Predictions of a model fitted to DFT for known or invented materials (not simulated directly):

Calculations on crystalline MoTa on amorphous HfO2 with 4.5 O/nm² between them with ML-r2SCAN (remark: a learned potential made the glass) yield an unrelaxed W_sep of 2.93 J/m2.